Neural-network predictions for known or invented materials (not first-principles results):

ML-r²SCAN gives triclinic Zn17Al23 (P1) a formation energy per atom of 0.06 eV atom⁻¹.

ML-rev-vdW-DF2 gives triclinic Ti4Co5Mo3Rh2 (P1) a formation energy per atom of -0.34 eV atom⁻¹.